# Neural-network predictions for materials that may not exist (not simulated directly)

Calculations on P-43m Cu3VSe4(110) on P63mc BeO(10-10) with ML-r2SCAN+rVV10 with HSE06 band edges yield a VBO (film relative to the substrate) of 3.78 eV.